Machine-learning estimates, not calculations

compound  method  remark  interface separation energy [J/m²]
TaMoN (001) (P4/nmm) on YPt2 (110) (Fd-3m)  estimated r2SCAN+rVV10  -  2.15
TiSi2 (111) (Fddd) on RuGe (100) (P213)  estimated r2SCAN+rVV10  this method failed a lab check: work of separation  3.13
Pm-3m SrTiO3(100) on R-3m SrCN2(01-12)  estimated r2SCAN+rVV10  -  1.05
MgB2 (10-11) (P6/mmm) on TiB2 (10-12) (P6/mmm)  estimated r2SCAN+rVV10  -  3.03
Sn (110) (I41/amd) on Cs2P3 (001) (Fmmm)  estimated r2SCAN+rVV10  this method failed a lab check: work of separation  0.28
TiN (100) (Fm-3m) on RbAu (100) (Pm-3m)  estimated r2SCAN+rVV10  this method failed a lab check: work of separation  0.72
Hf2Ge (112) (I4/mcm) on ErMg (110) (Pm-3m)  estimated r2SCAN+rVV10  -  2.72
YPt3 (100) (Pm-3m) on RbHoO2 (10-11) (R-3m)  estimated r2SCAN+rVV10  this method failed a lab check: work of separation  0.77
GdGaO3 (001) (Pnma) on Au2O3 (110) (Fdd2)  estimated r2SCAN+rVV10  -  2.92
Be (0001) (P63/mmc) on NbP (001) (I41md)  estimated r2SCAN+rVV10  -  4.07
NdSe (100) (Fm-3m) on Au (100) (Fm-3m)  estimated r2SCAN+rVV10  -  2.05
TiB2 (10-12) (P6/mmm) on Ni3Si (100) (Pm-3m)  estimated r2SCAN+rVV10  -  4.98